Estimates for ideal, clean interfaces

orthorhombic Ir3Si4(100) on an orthorhombic Ir2Si(001) substrate by surrogate r2SCAN+rVV10 -> work of separation per unit area 3.96 J m⁻²
Cmcm BaPdS2(110) on R-3m SrUO4(01-12) by surrogate r2SCAN+rVV10 -> work of separation per unit area 0.71 J m⁻²
Pnnm CuSe2(010) on Fd-3m LiGa(111) by surrogate r2SCAN+rVV10 -> work of separation per unit area 1.94 J m⁻²
hexagonal HfB2(11-20) on a B2 TmTl(110) substrate by surrogate r2SCAN+rVV10 -> work of separation per unit area 2.94 J m⁻²
Rh(111) on TiC(110) by surrogate r2SCAN+rVV10 (remark: this method has passed no lab check, and failed one on pairs that react) -> interface separation energy 5.11 J m⁻²
orthorhombic Nb3B4(101) on a face-centered cubic Au(100) substrate by surrogate r2SCAN+rVV10 -> work of separation per unit area 3.33 J m⁻²
rhombohedral Y2C(10-14) on a hexagonal Zr5Al3C(10-10) substrate by surrogate r2SCAN+rVV10 -> work of separation per unit area 2.1 J m⁻²
RuAl(110) on Li2SiO3(100) by surrogate r2SCAN+rVV10 (remark: this method failed a lab check: a work of adhesion's change between two substrates) -> interface separation energy 0.67 J m⁻²
P-3m1 Ag2F(01-11) on Imma Zn2SnO4(101) [spinel (111)] by surrogate r2SCAN+rVV10 (remark: this method failed a lab check: work of separation) -> work of separation per unit area 1.19 J m⁻²
Cu3Au-type HfIr3(100) on a cubic Ca(100) substrate by surrogate r2SCAN+rVV10 -> work of separation per unit area 3.34 J m⁻²
P63/mmc Ta2GaC(0001) on P6422 TaSi2(0001) by surrogate r2SCAN+rVV10 -> work of separation per unit area 5.17 J m⁻²
rhombohedral Pt2Te3(0001) on a hexagonal YGa2(10-11) substrate by surrogate r2SCAN+rVV10 -> work of separation per unit area 0.95 J m⁻²
fluorite-type PtIn2(111) on a face-centered cubic Al(100) substrate by surrogate r2SCAN+rVV10 -> work of separation per unit area 1.67 J m⁻²
tetragonal AgAuF4(110) on a cubic ScPtSb(110) substrate by surrogate r2SCAN+rVV10 -> work of separation per unit area 2.81 J m⁻²
orthorhombic In4Se3(010) on a tetragonal ThOSe(001) substrate by surrogate r2SCAN+rVV10 -> work of separation per unit area 0.36 J m⁻²
cubic LaS(100) on an orthorhombic Cu3Ge(001) substrate by surrogate r2SCAN+rVV10 -> work of separation per unit area 1.74 J m⁻²